Learned estimates of DFT results for real and hypothetical materials

crystal  symmetry  case  theory  result
Ho2MgGeO6  I-42m  -  ML-DFT (r2SCAN)  average lattice thermal conductivity κ_L at room temperature without isotope scattering (Boltzmann transport equation, r2SCAN) 5.6 W/(m·K)
Cs3KBa4O6  P21  at 300 K  ML-DFT (r2SCAN)  κ_lat without phonon-isotope scattering 0.73 W/(m·K)
K2Ge2Si2O7  C2/m  calculated at 300 K  ML-DFT (r2SCAN)  κ_lat without phonon-isotope scattering 2.54 W/(m·K)
Cu2MnSnSe3S  Cm  at 300 K  ML-DFT (r2SCAN)  κ_lat without phonon-isotope scattering 4.9 W/(m·K)